Approximate values from a learned model for known or invented materials (not calculations):

1. Y3Pd7Au2 (I4/mmm): ML-r2SCAN position of the reflectivity dip 634 nm